Surrogate-model predictions

film of Cu3Au (111) on LiAlO2 (100) / ML-estimated r2SCAN+rVV10 (remark: this method failed a lab check: a work of adhesion's change between two substrates) / ideal work of separation 0.56 J/m2
Fm-3m KH (100) on a P4/nmm BiOCl (001) substrate / ML-estimated r2SCAN+rVV10 / ideal work of separation 0.25 J/m2
Pm-3m TaIr3 (110) on a P4/mmm MnPt (001) substrate / ML-estimated r2SCAN+rVV10 / ideal work of separation 5.36 J/m2
P63mc MoN (11-20) on a P3221 SiO2 (10-10) substrate / ML-estimated r2SCAN+rVV10 (remark: this method failed a lab check: work of separation) / ideal work of separation 3.63 J/m2
Fm-3m Cu(100) on P6/mmm FeSn(20-21) / ML-estimated r2SCAN+rVV10 / ideal work of separation 2.62 J/m2
film of TiN (001) on BaSO4 (100) / ML-estimated r2SCAN+rVV10 (remark: this method failed a lab check: a work of adhesion's change between two substrates) / ideal work of separation 0.85 J/m2
Fm-3m Fe3Si (111) on a P63/mmc Ho (10-11) substrate / ML-estimated r2SCAN+rVV10 / ideal work of separation 3.55 J/m2
Be(0001) on TiAl-ended Ti3AlN(001) (antiperovskite structure) / ML-estimated r2SCAN+rVV10 (remark: this method has passed no lab check, and failed one on pairs that react) / ideal work of separation 2.88 J/m2